Source of all values: a machine-learned model estimating the named method's output, not calculations or measurements. Some random noise has been added.

ML-r2SCAN+rVV10 | Cu (111) on SnO2 (101) with chlorine at a coverage of 2/3 ML trapped beneath the film (remark: this method failed a lab check: a work of adhesion's change between two substrates) | work of adhesion (energy per area to part the interface into relaxed surfaces, leaving the impurity where the energy is lower) | about 0.7 J/m2
Note on Sn (100) deposited over 8.7e14 sulfur atoms per square centimetre on Mo-terminated Mo2B (001) (remark: this method has passed no lab check, and failed one on pairs that react): relaxed adhesion energy (work per area to split the interface, minimized over which surface keeps the impurity) with ML-r2SCAN+rVV10 is 0.63 J/m2.
If ML-DFT-r2SCAN is used for Sn (100) on LiTaO3 (11-20) with oxygen at a dose of 2.5e14 cm^-2 between them (remark: not checked against measurements), the resulting relaxed work of separation (cost per unit area of detaching the film, with the impurity on the more favourable face) is 1.0 J/m2.
Question: For the Cu (111)/Ti2N (111) junction incorporating 10.9 atoms/nm² of chromium (remark: this method has passed no lab check, and failed one on pairs that react), what is the relaxed work of separation (cost per unit area of detaching the film, with the impurity on the more favourable face) in ML-r2SCAN+rVV10? Answer: 3.60 J/m2.
For the relaxed separation work for MoC (10-11) coated with K (110), with an amount of hydrogen equivalent to 2/3 ML at the boundary (remark: this method has passed no lab check, and failed one on pairs that react), the ML-r2SCAN+rVV10 value is about 0.9 J/m2.
As for the K (110)/B-terminated Ta2B (001) junction incorporating carbon at an areal density of 7.5 nm^-2 (remark: not checked against measurements), the relaxed adhesion energy (work per area to split the interface, minimized over which surface keeps the impurity) with ML-DFT-r2SCAN comes out at 1.10 J/m2.
The entry for Zn (0001) on LiCl (001) with fluorine at an areal density of 6.6 nm^-2 where the two meet (remark: not checked against measurements) records the ML-DFT-r2SCAN work of adhesion (energy per area to part the interface into relaxed surfaces, leaving the impurity where the energy is lower) as 0.4 J/m2.
Next is Cd (0001) in contact with B-terminated ZrB2 (0001) across an interface containing nitrogen at 3.8 atoms per nm² (remark: this method has passed no lab check, and failed one on pairs that react), where ML-r2SCAN+rVV10 puts the impurity-modified work of separation at 1.0 J/m2.
Entry for Al (111) in contact with ε-TaN-structured TaN (11-20) across an interface containing 10.0 atoms/nm² of oxygen (remark: not checked against measurements): ML-DFT-r2SCAN separation energy per unit area (after relaxation, impurity kept on the side that minimizes the energy) = about 1.6 J/m2.
Within the ML-r2SCAN+rVV10 approximation, the relaxed work of separation (impurity left on the energetically preferred surface) for Bi (0001) on LaScO3 (010) with chlorine at 7.6 atoms per nm² where the two meet (remark: this method failed a lab check: a work of adhesion's change between two substrates) takes the value 1.7 J/m2.
Our ML-r2SCAN+rVV10 estimate of the interfacial work of separation (both surfaces relaxed, impurity retained by the one that binds it more strongly) for Au (111) on BaO (001) with an amount of chlorine equivalent to 1/4 ML trapped beneath the film (remark: this method failed a lab check: a work of adhesion's change between two substrates) is 0.7 J/m2.
The table lists the ML-DFT-r2SCAN relaxed work of separation (cost per unit area of detaching the film, with the impurity on the more favourable face) for the Sn (100)/TiSi (210) interface after the addition of 8.9e14 atoms/cm² of sulfur (remark: not checked against measurements) as about 0.2 J/m2.
ML-DFT-r2SCAN predicts the work of adhesion (energy per area to part the interface into relaxed surfaces, leaving the impurity where the energy is lower) for a film of Co (0001) on BaO (001) with 1.3e15 carbon atoms per square centimetre at the interface (remark: not checked against measurements) to be 1.1 J/m2.
We report the ML-DFT-r2SCAN interfacial work of separation for an interface holding an amount of oxygen equivalent to 1/4 ML between Mo (110) and YF3 (010) (remark: not checked against measurements) as about 0.5 J/m2.
The ML-DFT-r2SCAN functional places the interfacial work of separation (both surfaces relaxed, impurity retained by the one that binds it more strongly) for the Pt (111)/ZnO (10-10) interface with 7.0 atoms/nm² of fluorine (remark: not checked against measurements) at 0.6 J/m2.
The ML-r2SCAN+rVV10 number for the work of separation (relaxed, with the impurity staying on whichever surface gives the lower energy) of the Ag (111)/MoO2 (010) boundary decorated with 9.3e14 atoms/cm² of carbon (remark: this method has passed no lab check, and failed one on pairs that react) is 0.46 J/m2.
With exchange and correlation described by ML-r2SCAN+rVV10, the impurity-modified work of separation for a layer of Pb (001) on a substrate of YF3 (001) with 11.5 atoms/nm² of magnesium sandwiched between them (remark: this method failed a lab check: a work of adhesion's change between two substrates) is about 0.9 J/m2.
ML-DFT-r2SCAN predicts the relaxed separation energy per unit area for Cu (111) bonded to Ta2C (01-12) with chlorine impurities at 4.4e14 cm⁻² in between (remark: not checked against measurements) to be 1.0 J/m2.
